Approximate values from a learned model for real and hypothetical materials

Q: What does ML-r2SCAN+rVV10 give for the W(110)–GaN(11−20) (wurtzite structure) interface (remark: this method failed a lab check)?
A: The work of separation is 2.91 J/m2.

Q: What does ML-r2SCAN+rVV10 give for the K(110)–ZrO₂(101) (tetragonal zirconia structure) interface (remark: this method failed a lab check)?
A: The work of separation is 0.41 J/m2.